crystal; space group; case; method; surface energy [J/m2]
ErMg2O3; P-3m1; (0001) surface plane; ML-r²SCAN; 1.07
Ti3Ni2; I4/mmm; (001) surface; ML-r²SCAN; 2.16
Ag3InSc; Cmcm; (011) surface plane; ML-RPBE; 0.84
GeSe6Sn2; Ibam; (210) surface plane; ML-r2SCAN+rVV10; 0.30